Estimates, from a fitted model

Columns: ML-estimated elastic constant C12 [GPa]; ML-estimated melting point [K]; ML-estimated Debye temperature [K]; ML-estimated modulus of elasticity [GPa]; ML-estimated volume per atom [Å^3]
K<sub>0.95</sub>Cs<sub>0.05</sub>MnF<sub>3</sub> 42.1, 1245, 410, 78, 14.9
HfMgI4Cl2 11.3, 862, 140, 23.4, 34
copper monofluoride 62, 867, 230, 37.5, 13.4
Mo<sub>3</sub>Sb<sub>5.73</sub>Te<sub>1.27</sub> 73, 1475, 280, 150, 23
Pd<sub>0.9</sub>Pt<sub>0.1</sub> 175, 1770, 270, 146, 14.8
Ti<sub>0.42</sub>V<sub>0.58</sub> 110, 1664, 300, 87, 15.4
Ta<sub>0.43</sub>W<sub>0.57</sub> 190, 3149, 320, 291, 16.7
Mn<sub>0.7</sub>Fe<sub>0.3</sub> 71, 1469, 430, 193, 12.1
KBr<sub>0.49</sub>Cl<sub>0.51</sub> 7.3, 984, 200, 21.4, 33
PdCl 33.7, 723, 170, 31.4, 20
TaVMo [Im-3m] 171, 2449, 320, 183, 15.8
Sc<sub>1.17</sub>Zr<sub>0.4</sub>F<sub>2.83</sub> 45.1, 1395, 420, 99, 13.7
YCo2P2C 108, 1650, 490, 248, 13.0
Mg<sub>0.08</sub>Mn<sub>0.0018</sub>Al<sub>1.99</sub>Zn<sub>0.74</sub>Fe<sub>0.1782</sub>O<sub>4</sub> 171, 2017, 750, 265, 9.6
WNbSi 165, 2633, 420, 348, 15.2
GaMo 132, 1689, 410, 239, 15.2
CsAl<sub>3</sub> 19.3, 958, 260, 51, 28
Ir0.76Ru0.24 235, 2508, 430, 532, 13.9
Rb<sub>2</sub>NaFeCl<sub>6</sub> 14.5, 780, 210, 27.1, 26
Al<sub>2</sub>HgI<sub>8</sub> 5.5, 507, 99, 13.5, 42
CeTiO<sub>4</sub> 116, 2086, 480, 194, 12.3
SrMg(PbO<sub>3</sub>)<sub>2</sub> 88, 1587, 370, 152, 13.2
Ti<sub>0.72</sub>V<sub>0.28</sub> 97, 1540, 290, 85, 16.5
GaEu3 15.5, 1035, 150, 32.3, 35
Ti<sub>0.06</sub>Mo<sub>0.94</sub> 158, 2605, 450, 316, 15.5
Tb6Ge8O25 86, 1819, 450, 158, 13.2
Mn<sub>0.53</sub>Pt<sub>3.47</sub> 208, 1839, 260, 212, 15.0
SrH<sub>2</sub>O<sub>2</sub> 29.1, 1016, 340, 48.4, 12.0
Si2FeSn 79, 1117, 430, 174, 15.7
Ba<sub>5</sub>Os<sub>2</sub>O<sub>9</sub> 82, 1829, 320, 133, 16.0
Mg<sub>0.38</sub>Nb<sub>0.62</sub>PbO<sub>3</sub> [Pm-3m] 77, 1567, 350, 147, 13.2
LiCaF<sub>3</sub> 39.9, 1180, 550, 106, 11.1